titanium dioxide (100) (P4$_2$/mnm)/gadolinium scandate (100) heterojunction by ML-r2SCAN+rVV10 with HSE06 band edges (remark: 4f levels left out) -> valence band offset E$_v$(TiO$_2$) − E$_v$(GdScO$_3$) 0.54 eV
P43212 ZnP2(001) on P3121 Te(10-10) by ML-r2SCAN+rVV10 with HSE06 band edges -> valence band offset E$_v$(ZnP$_2$) − E$_v$(Te) -0.68 eV
I-43d Sc4C3(100) on Pnma SnSe(100) by ML-r2SCAN+rVV10 with HSE06 band edges -> valence band offset E$_v$(Sc$_4$C$_3$) − E$_v$(SnSe) 0.87 eV
potassium bromide (110)/lanthanum yttrium oxide (001) heterojunction by ML-r2SCAN+rVV10 with HSE06 band edges -> valence band offset E$_v$(KBr) − E$_v$(LaYO$_3$) -1.33 eV
cesium fluoride (110)/lanthanum fluorosulfide (001) heterojunction by ML-r2SCAN+rVV10 with HSE06 band edges -> valence band offset E$_v$(CsF) − E$_v$(LaSF) -1.46 eV
Fm-3m YN(100) on R-3m KHoS2(10-11) by ML-r2SCAN+rVV10 with HSE06 band edges (remark: 4f levels left out) -> valence band offset E$_v$(YN) − E$_v$(KHoS$_2$) 2.20 eV
Pm-3m RbMnF3(100) on P-6m2 InSe(0001) by ML-r2SCAN+rVV10 with HSE06 band edges -> valence band offset E$_v$(RbMnF$_3$) − E$_v$(InSe) -0.53 eV
hexagonal gallium nitride (11$\bar{2}$0)/Ba$_3$W$_2$O$_9$ (01$\bar{1}$2) heterojunction by ML-r2SCAN+rVV10 with HSE06 band edges -> valence band offset E$_v$(GaN) − E$_v$(Ba$_3$W$_2$O$_9$) 1.65 eV
Fm-3m Mg2Ge(111) on I-42d CuGaS2(110) by ML-r2SCAN+rVV10 with HSE06 band edges -> valence band offset E$_v$(Mg$_2$Ge) − E$_v$(CuGaS$_2$) 0.95 eV
antimony trisulfide (100)/copper gallium sulfide (110) heterojunction, lattice match 3 by ML-r2SCAN+rVV10 with HSE06 band edges -> valence band offset E$_v$(Sb$_2$S$_3$) − E$_v$(CuGaS$_2$) -0.70 eV
Ca$_3$AsN (100)/beryllium sulfide (110) heterojunction by ML-r2SCAN+rVV10 with HSE06 band edges -> valence band offset E$_v$(Ca$_3$AsN) − E$_v$(BeS) 3.60 eV
rubidium auride (110)/tin selenide (100) (Pnma) heterojunction by ML-r2SCAN+rVV10 with HSE06 band edges -> valence band offset E$_v$(RbAu) − E$_v$(SnSe) 0.46 eV
strontium hafnate (001)/BST50 (100) [perovskite (110)] heterojunction by ML-r2SCAN+rVV10 with HSE06 band edges -> valence band offset E$_v$(SrHfO$_3$) − E$_v$(BaSrTi$_2$O$_6$) -0.45 eV
barium chloride (100)/magnesium stannide (110) heterojunction by ML-r2SCAN+rVV10 with HSE06 band edges -> valence band offset E$_v$(BaCl$_2$) − E$_v$(Mg$_2$Sn) -5.05 eV
SrZnF$_4$ (112)/hafnium disulfide (0001) heterojunction by ML-r2SCAN+rVV10 with HSE06 band edges -> valence band offset E$_v$(SrZnF$_4$) − E$_v$(HfS$_2$) -3.17 eV
Cu$_2$ZnSiTe$_4$ (103)/calcium chromate (100) heterojunction by ML-r2SCAN+rVV10 with HSE06 band edges -> valence band offset E$_v$(Cu$_2$ZnSiTe$_4$) − E$_v$(CaCrO$_4$) 3.28 eV
F-43m InP(110) on P-3m1 Mg3Sb2(0001) by ML-r2SCAN+rVV10 with HSE06 band edges -> valence band offset E$_v$(InP) − E$_v$(Mg$_3$Sb$_2$) -0.75 eV
Fm-3m SrF2(111) on P4/nmm BaHI(001) by ML-r2SCAN+rVV10 with HSE06 band edges -> valence band offset E$_v$(SrF$_2$) − E$_v$(BaHI) -3.81 eV
Ga$_2$AsP (100) [zincblende (110)]/iron disulfide (100) heterojunction by ML-r2SCAN+rVV10 with HSE06 band edges -> valence band offset E$_v$(Ga$_2$AsP) − E$_v$(FeS$_2$) 1.17 eV
thallium bromide (110)/hexagonal boron nitride (0001) heterojunction by ML-r2SCAN+rVV10 with HSE06 band edges -> valence band offset E$_v$(TlBr) − E$_v$(BN) 1.05 eV
zirconium diselenide (0001)/KLaTe$_2$ (10$\bar{1}$4) heterojunction by ML-r2SCAN+rVV10 with HSE06 band edges -> valence band offset E$_v$(ZrSe$_2$) − E$_v$(KLaTe$_2$) -0.61 eV
manganese(II) oxide (100)/AlInAs$_2$ (100) [zincblende (110)] heterojunction by ML-r2SCAN+rVV10 with HSE06 band edges -> valence band offset E$_v$(MnO) − E$_v$(AlInAs$_2$) -0.99 eV
zinc metagermanate (0001)/barium oxide (100) heterojunction by ML-r2SCAN+rVV10 with HSE06 band edges -> valence band offset E$_v$(ZnGeO$_3$) − E$_v$(BaO) -2.21 eV
rhodium(III) sulfide (100)/lithium fluoride (100) heterojunction by ML-r2SCAN+rVV10 with HSE06 band edges -> valence band offset E$_v$(Rh$_2$S$_3$) − E$_v$(LiF) 4.51 eV
lithium chloride (100)/zinc gallate (110) heterojunction by ML-r2SCAN+rVV10 with HSE06 band edges -> valence band offset E$_v$(LiCl) − E$_v$(ZnGa$_2$O$_4$) 0.30 eV
indium phosphate (010)/tungsten disulfide (0001) heterojunction, lattice match 2 by ML-r2SCAN+rVV10 with HSE06 band edges -> valence band offset E$_v$(InPO$_4$) − E$_v$(WS$_2$) -4.09 eV
calcium fluoride (111)/indium phosphide (110) heterojunction by ML-r2SCAN+rVV10 with HSE06 band edges -> valence band offset E$_v$(CaF$_2$) − E$_v$(InP) -5.02 eV
Fm-3m CeO2(111) on I4/mcm TlInSe2(100) by ML-r2SCAN+rVV10 with HSE06 band edges -> valence band offset E$_v$(CeO$_2$) − E$_v$(TlInSe$_2$) -1.90 eV
Na$_3$AgO$_2$ (011)/CaZnF$_4$ (101) heterojunction by ML-r2SCAN+rVV10 with HSE06 band edges -> valence band offset E$_v$(Na$_3$AgO$_2$) − E$_v$(CaZnF$_4$) 4.65 eV
bismuth tantalate (010)/magnesium aluminate (111) heterojunction by ML-r2SCAN+rVV10 with HSE06 band edges -> valence band offset E$_v$(BiTaO$_4$) − E$_v$(MgAl$_2$O$_4$) 0.32 eV
silver aluminum telluride (101)/titanium dioxide (110) (P4$_2$/mnm) heterojunction by ML-r2SCAN+rVV10 with HSE06 band edges -> valence band offset E$_v$(AgAlTe$_2$) − E$_v$(TiO$_2$) 2.77 eV
P63mc GaN(10-10) on P21 HfZrO4(001) [ferroelectric hafnia (100)] by ML-r2SCAN+rVV10 with HSE06 band edges -> valence band offset E$_v$(GaN) − E$_v$(HfZrO$_4$) 1.98 eV